Estimates, from a fitted model

Worth remembering: Li₀.₄₁Na₀.₅₉AsSe₂ has an ML-estimated band gap of 2.00 eV.
Worth remembering: Fe₂MoP₄ has an ML-estimated Young's modulus of 270 GPa.
Worth remembering: Ca₄Mg₄B₁₀SO₂₆ has an ML-estimated band gap of 7.58 eV.
Worth remembering: Na₀.₈Cs₀.₂I has an ML-estimated high-frequency dielectric constant of 2.84.
Worth remembering: Co₂Mg₃In has an ML-estimated formation enthalpy of -0.03 eV/at..
Worth remembering: GdPd₅ has an ML-estimated formation enthalpy of -0.56 eV/at..
Worth remembering: Nd3AlCuSe7 has an ML-estimated band gap of 2.08 eV.
Worth remembering: Cs₄NiCl₆ has an ML-estimated elastic constant C11 of 22.6 gigapascals.
Worth remembering: Zr₀.₅Hf₀.₅Se₂ [P-3m1, no. 164] has an ML-estimated band gap of 1.10 eV.
Worth remembering: Ta₃Bi₂ (R-3m, no. 166) has an ML-estimated formation enthalpy of -0.02 eV/at..